ML-r2SCAN+rVV10 predicts that the (100) facet of lithium yttrium borohydride (LiY(BH₄)₄) [No. 111] has a surface energy of 0.15 J/m2.

ML-PBEsol gives the (112) facet of Y₂Co₃H [No. 119] a surface energy of 1.50 J/m2.

ML-r2SCAN predicts that the (102̄) facet of BaMg₆ZnCd₂Hg₂S₁₂ [No. 14] has a surface energy of 0.49 J/m2.

ML-r2SCAN+U+rVV10 predicts that the (001) surface of GdFeO3 [Pnma] has a surface energy of 1.65 J/m2.

ML-r2SCAN gives the (201) facet of NaLi₃Al₄I₁₆ [No. 51] a surface energy of 0.07 J/m2.

ML-r2SCAN gives the (101̄1) facet of TiTa₃₅CaSi₁₇C₁₈ [No. 156] a surface energy of 2.32 J/m2.

ML-r2SCAN predicts that the (31-1) surface of PdAu3Zn2 [C2/m] has a surface energy of 1.00 J/m2.

ML-r2SCAN+rVV10 gives the (001) facet of Mo₂Te₃Se [No. 64] a surface energy of 0.17 J/m2.